Estimated by a model fitted to DFT

4H-SiC, P in place of one Si atom next to substitutional Sn on the Si sublattice; estimated HSE06; binding energy (attraction positive) for P_Si(+1) + Sn_Si(0) → P_Si–Sn_Si(+1) 0.03 eV